# Estimates from a network trained on simulations (not calculations)

According to ML-r²SCAN shifted to the HSE06 gap, Cs2RaCaNpO6 in C2/m has a direct-transition absorption coefficient α(589 nm) of 0 per μm.